| Crystal | Symmetry | Theory | Remark | Result |
|---|---|---|---|---|
| MnCo$_{4}$Ge$_{2}$ | P4$_{2}$/mnm | ML-GGA-PBEsol | - | predicted band gap 0.00 eV |
| 2L-TaS$_{2}$Cl$_{2}$ | - | ML-r2SCAN+rVV10 | this method failed a lab check | work of separation 0.228 J/m² |